Compound	Space group	Method	Im(ε) at 633 nm
intermetallic BaEu$_{6}$Ni$_{6}$	Immm, #71	ML-r2SCAN meta-GGA	16.8
intermetallic BaHfZn$_{4}$Rh$_{2}$	I$\bar{4}$2m, #121	ML-r2SCAN meta-GGA	18.2